Estimates, from a fitted model

We take the ML-estimated volume per atom V₀ of SrAl2SnO6 to be 12.56 Å³ per atom.
Example 2.3. La0.2Pr0.8Cd3P3 has an ML-estimated bandgap of 0.77 electronvolts.
The reference value for the ML-estimated volume per atom of Al4V4H12N2O19 is 10.89 Å³.
At room temperature the ML-estimated elastic constant C11 of GaCuNi2 is approximately 211 GPa.
Slide 4: Zn2ReSeO7 at a glance
ML-estimated forbidden gap: 3.61 eV
The ML-estimated melting point of MnAg has a value of 1095 K.
The ML-estimated bandgap of Mg4Co6CO15 is 1.94 electron-volts at ambient temperature.
Re: ML-estimated total thermal conductivity of Sb0.71Tb0.29SBr
It's 2.9 W/(m K).
Furthermore, HoMg2O2 exhibits an ML-estimated total thermal conductivity of 43.9 W/mK.
Sr4P2(S2O7)3 displays an ML-estimated E_g of 5.95 eV.
For comparison, CsBaH3 has an ML-estimated second-order elastic constant C12 of 7.9 GPa.
Input parameters for NiGe4As4: ML-estimated band gap = 0.55 eV